Formula; Functional; Remark; n-type Schottky barrier [eV]
α-Al(110) contact to Nowotny–Juza LiZnN(110); ML-r2SCAN+rVV10 with HSE06 band edges; this method failed a lab check; 0.17
Cmcm Pd3S(001) on P21/c ZrO2(111); ML-r2SCAN+rVV10 with HSE06 band edges; this method failed a lab check; 1.76
Fm-3m Ir(111) on P-3m1 CaMg2As2(0001); ML-r2SCAN+rVV10 with HSE06 band edges; this method failed a lab check; 0.73
orthorhombic RuB2(110) contact to cubic CrN(100); ML-r2SCAN+rVV10 with HSE06 band edges; this method failed a lab check; 0.43